{"compound": "rhombohedral Ca4CdSe4Te", "space_group": "R3m, rhombohedral", "method": "ML-r2SCAN+rVV10", "formation energy [eV/atom]": -1.90}
{"compound": "orthorhombic Ba2Mo10Sc3", "space_group": "Fmmm, orthorhombic", "method": "ML-r2SCAN", "formation energy [eV/atom]": 0.15}
{"compound": "Mg7Sn6Pt2Rh4", "space_group": "C2/m", "method": "ML-r2SCAN", "formation energy [eV/atom]": -0.53}
{"compound": "rhombohedral Al2CuNa2", "space_group": "R-3m, rhombohedral", "method": "ML-r2SCAN", "formation energy [eV/atom]": -0.04}
{"compound": "orthorhombic LuPdTa", "space_group": "Imma, orthorhombic", "method": "ML-r2SCAN", "formation energy [eV/atom]": -0.41}
{"compound": "orthorhombic BiMg7RhSr6", "space_group": "Pmma, orthorhombic", "method": "ML-r2SCAN", "formation energy [eV/atom]": -0.26}
{"compound": "tetragonal Rb3Sc4Te12Tl3Y2", "space_group": "P4/mmm, tetragonal", "method": "ML-r2SCAN+rVV10", "formation energy [eV/atom]": -1.29}
{"compound": "trigonal MoNbO6Rb", "space_group": "P3, trigonal", "method": "ML-HSE06", "formation energy [eV/atom]": -2.31}
{"compound": "Hf2ZnW7", "space_group": "P-4m2", "method": "ML-r2SCAN", "formation energy [eV/atom]": 0.00}
{"compound": "monoclinic Nb5SbSe3", "space_group": "Cm, monoclinic", "method": "ML-r2SCAN+rVV10", "formation energy [eV/atom]": -0.67}
{"compound": "rhombohedral Ga9O9Sc2Sm", "space_group": "R3m, rhombohedral", "method": "ML-r2SCAN", "formation energy [eV/atom]": -2.00}
{"compound": "tetragonal CaY2Zn", "space_group": "P4mm, tetragonal", "method": "ML-r2SCAN", "formation energy [eV/atom]": -0.12}